Machine-learning estimates, not calculations

Formula & Method & Remark & W$_{sep}$ [J/m^2] \\
\hline
Nb$_{3}$Sn (100) (Pm$\bar{3}$n) deposited on LuN (100) (Fm$\bar{3}$m) & ML-r²SCAN+rVV10 & this method failed a lab check: work of separation & 2.1 \\
Sr (0001) (P6$_{3}$/mmc) deposited on AlP (110) (F$\bar{4}$3m) & ML-r²SCAN+rVV10 & this method failed a lab check: work of separation & 1.28 \\
W (110) (Im$\bar{3}$m) deposited on InGaSb$_{2}$ (100) (P$\bar{4}$m2) [zincblende (110)] & ML-r²SCAN+rVV10 & this method failed a lab check: work of separation & 2.58 \\
Pbcn Mo2C(101) on Pm-3m NiAl(111) & ML-r²SCAN+rVV10 & - & 4.27 \\
RuAl (110) (Pm$\bar{3}$m) deposited on Ti$_{3}$InN (111) (Pm$\bar{3}$m) & ML-r²SCAN+rVV10 & - & 4.45 \\
Fd-3m Pd13Te3(100) on Fm-3m Th(100) & ML-r²SCAN+rVV10 & - & 4.15 \\
CdS (100) (F$\bar{4}$3m) deposited on Rh$_{2}$S$_{3}$ (100) (Pbcn) & ML-r²SCAN+rVV10 & - & 1.12 \\
Sb$_{2}$Te (0001) (P$\bar{3}$m1) deposited on ThSe$_{2}$ (001) (Pnma) & ML-r²SCAN+rVV10 & this method failed a lab check: work of separation & 0.66 \\
Ga (010) bonded to lithium niobate-structured LiTaO$_{3}$ (11$\bar{2}$0) & ML-r²SCAN+rVV10 & this method failed a lab check: a work of adhesion's change between two substrates & 0.88 \\
Fm-3m Pd(100) on P-43m Cu3TaS4(100) & ML-r²SCAN+rVV10 & this method failed a lab check: work of separation & 1.62 \\
P42/ncm AuI(001) on P213 RuSi(100) & ML-r²SCAN+rVV10 & - & 0.78 \\
PbSe (100) (Fm$\bar{3}$m) deposited on Na$_{3}$OCl (110) (Pm$\bar{3}$m) & ML-r²SCAN+rVV10 & - & 0.6 \\
Pm-3m SrTl(100) on I4/mcm CuAl2(110) & ML-r²SCAN+rVV10 & - & 1.82 \\
Pd$_{3}$S (001) (Cmcm) deposited on LuIr$_{2}$ (110) (Fd$\bar{3}$m) & ML-r²SCAN+rVV10 & - & 3.91 \\
NiAl (110) bonded to bixbyite-structured Y$_{2}$O$_{3}$ (110) & ML-r²SCAN+rVV10 & this method failed a lab check: a work of adhesion's change between two substrates & 1.29 \\
Nb$_{3}$Au (110) (Pm$\bar{3}$n) deposited on VIr$_{3}$ (110) (Pm$\bar{3}$m) & ML-r²SCAN+rVV10 & - & 6.06 \\
ThTe (110) (Pm$\bar{3}$m) deposited on Ga$_{2}$Se$_{3}$ (010) (Cc) & ML-r²SCAN+rVV10 & this method failed a lab check: work of separation & 1.75 \\
P63/mmc Tb(10-10) on P6/mmm LaCu2(0001) & ML-r²SCAN+rVV10 & - & 2.88 \\
Ta (110) (Im$\bar{3}$m) deposited on LaRu$_{2}$ (110) (Fd$\bar{3}$m) & ML-r²SCAN+rVV10 & - & 4.5 \\
I41md TaAs(001) on P63/mmc Ti(10-10) & ML-r²SCAN+rVV10 & - & 4.91 \\
Pt$_{2}$Si (100) (I4/mmm) deposited on Ho (0001) (P6$_{3}$/mmc) & ML-r²SCAN+rVV10 & - & 4.1 \\
Ti$_{2}$O (0001) (P$\bar{3}$m1) deposited on SrCl$_{2}$ (111) (Fm$\bar{3}$m) & ML-r²SCAN+rVV10 & this method failed a lab check: work of separation & 0.81 \\
Zr$_{3}$Te (110) (I$\bar{4}$) deposited on Cu$_{3}$NbS$_{4}$ (110) (P$\bar{4}$3m) & ML-r²SCAN+rVV10 & this method failed a lab check: work of separation & 2.89 \\
Pt(001) on AlF3(11−20) (rhombohedral trifluoride structure) & ML-r²SCAN+rVV10 & this method failed a lab check: a work of adhesion's change between two substrates & 0.28 \\
LaGa$_{2}$ (10$\bar{1}$1) (P6/mmm) deposited on Lu$_{2}$WO$_{6}$ (001) (P2/c) & ML-r²SCAN+rVV10 & this method failed a lab check: work of separation & 1.42 \\
InAs (110) (F$\bar{4}$3m) deposited on PrOBr (001) (P4/nmm) & ML-r²SCAN+rVV10 & - & 0.27 \\
I4/mmm Pt2Si(100) on Pm-3m Ti3InN(100) & ML-r²SCAN+rVV10 & - & 3.38 \\
MnPt (110) (P4/mmm) deposited on Mo$_{2}$C (101) (Pbcn) & ML-r²SCAN+rVV10 & - & 3.67 \\
Ta$_{2}$AlC (0001) (P6$_{3}$/mmc) deposited on WB$_{2}$ (0001) (P6$_{3}$/mmc) & ML-r²SCAN+rVV10 & - & 6.86 \\
Sr (111) bonded to rhenium diboride-structured ReB$_{2}$ (11$\bar{2}$0) & ML-r²SCAN+rVV10 & this method has passed no lab check, and failed one on pairs that react & 2.58 \\
CuZn(110) on Nb2O5(111) (B-type pentoxide structure) & ML-r²SCAN+rVV10 & this method failed a lab check: a work of adhesion's change between two substrates & 0.69 \\
R-3m Tl2O(0001) on F-43m BP(100) & ML-r²SCAN+rVV10 & - & 0.46 \\